Estimated by a model fitted to DFT

AgIn5Se8(001)/Ba3In2O6(001) junction / surrogate r2SCAN+rVV10 / separation work 0.45 J/m^2
IrO2(110)/Mo3Te4(10-11) junction / surrogate r2SCAN+rVV10 / separation work 1.12 J/m^2